# A fitted model's guesses for real and hypothetical materials

We ran ML-DFT (r2SCAN) on Rb5Al2As3Pd2F24 (No. 4) and found that its rate of change of the band gap with pressure is -10 meV/GPa. When C5H9GdN2S8 (No. 20) is calculated with ML-r2SCAN+rVV10, the rate of change of the band gap with pressure is -17 meV/GPa. We ran ML-r2SCAN+rVV10 on Ca2InGeAs (No. 11) and found that its rate of change of the band gap with pressure is -8 meV/GPa. When Ba2Hf3Te8 (No. 12) is calculated with ML-r2SCAN+rVV10, the rate of change of the band gap with pressure is -58 meV/GPa. We ran ML-DFT (r2SCAN) on Lu2Pd2O7 (Fd-3m) and found that its rate of change of the band gap with pressure is 12 meV/GPa. We ran ML-r2SCAN+rVV10 on TlPS2 (No. 14) and found that its rate of change of the band gap with pressure is -90 meV/GPa. We ran ML-r2SCAN+rVV10 on C2H8NaSiO3 (No. 4) and found that its rate of change of the band gap with pressure is 170 meV/GPa. When Ca3Y2Te2S4 (No. 36) is calculated with ML-r2SCAN+rVV10, the rate of change of the band gap with pressure is -63 meV/GPa. We ran ML-r2SCAN+U on Ga3O5F (No. 7) and found that its rate of change of the band gap with pressure is 43 meV/GPa. When Ti2Cd3SnTe3S6 (No. 1) is calculated with ML-DFT (r2SCAN), the rate of change of the band gap with pressure is -23 meV/GPa. When Ca3Mg3(AsO4)4 (No. 14) is calculated with ML-DFT (r2SCAN), the rate of change of the band gap with pressure is 46 meV/GPa.